Compound & Symmetry & Theory & Maximum local spin magnetic moment μ_spin within a sphere [μB] \\
\hline
TiNi2Ga2 & Pmmn & ML-r2SCAN meta-GGA & 0.35 \\
MnCo2AlC & P4/mmm, No. 123 & ML-r2SCAN meta-GGA & 2.44 \\
FeCo6In5 & Cmmm, No. 65 & ML-r2SCAN meta-GGA & 3.20 \\
Y2TaMoO6 & I41/a & ML-r2SCAN+U & 1.69 \\
LaCrCoP2 & I-4m2, No. 119 & ML-r2SCAN meta-GGA & 2.28 \\
U3Ru2P3 & Cmcm & ML-r2SCAN meta-GGA & 1.99 \\
Cs3Cu2Cl7 & Ccce, No. 68 & ML-r2SCAN+U+rVV10 & 0.62 \\
Sc3MnGa3Si2 & P-62m, No. 189 & ML-r2SCAN meta-GGA & 3.05 \\
Np(OsO4)F & Pnma, No. 62 & ML-r2SCAN+U & 2.08 \\
Nb2Fe6Ge3 & P-62m & ML-r2SCAN meta-GGA & 2.67 \\
Sc3V7FeSi3Ge3 & Cm & ML-r2SCAN meta-GGA & 1.87 \\
Sr2ZnCoO2Te2 & P3m1, No. 156 & ML-r2SCAN+rVV10 & 2.18 \\
TiV3Te8 & R-3m, No. 166 & ML-r2SCAN+rVV10 & 1.66 \\
Zr3NbZn5Fe2Rh3 & Cmmm & ML-r2SCAN meta-GGA & 2.05 \\
Y2Co3IrAs4 & P-4m2, No. 115 & ML-r2SCAN meta-GGA & 0.97 \\
ZrMoAl & Imma, No. 74 & ML-r2SCAN meta-GGA & 0.22 \\
CsNi(PO4)2 & P-3, No. 147 & ML-r2SCAN meta-GGA & 0.71 \\
CrTa2O5N & Pmn2_1, No. 31 & ML-r2SCAN+U & 2.41 \\
Ti2Ni2Zn & Immm, No. 71 & ML-r2SCAN meta-GGA & 0.37 \\
Cu2TaO3(PO4) & Cm, No. 8 & ML-r2SCAN+U & 0.73 \\
Cs7Rb2Np4Se13S3 & P-1, No. 2 & ML-r2SCAN+rVV10 & 2.43 \\
BaRuF6 & R-3m, No. 166 & ML-r2SCAN meta-GGA & 1.19 \\
GdZn3P3 & P6_3/mmc, No. 194 & ML-r2SCAN meta-GGA & 6.99 \\
Eu2MnPt9 & P4/mmm, No. 123 & ML-r2SCAN meta-GGA & 5.90 \\